crystal	space group	system	method	result
tetragonal SnO2(100) grown on tetragonal BaTiO3(100)	-	-	ML-r2SCAN+rVV10	interfacial dipole shift 0.9 eV
tetragonal Na4OI2	I4/mmm	-	ML-HSE	reflectivity below the band gap 0.08
monoclinic Li3Pu3Ag4Se7	P2_1/m	-	ML-r2SCAN+rVV10	longitudinal wave speed cL 3.4 km/s
RuGa3	P-3m1	-	ML-r²SCAN	net spin moment 0.00 Bohr magnetons per atom
monoclinic Cs2Ba3Bi4	P2_1/c	-	ML-r2SCAN+SOC	conduction-band spin splitting 0 meV
Lu3Mg2ScGe2O12	P21/c	-	ML-r²SCAN	ωLO,max at Γ 784 cm^-1
tetragonal SrNdInO4	I4mm	at 300 K	ML-r²SCAN	phonon thermal conductivity for a grain size of 100 nm 2.0 W m-1 K-1
F-43m ZnS(110) on I4/mmm BaO2(110), fit 2	-	-	ML-r2SCAN+rVV10	shortest interfacial contact distance 2.0 Å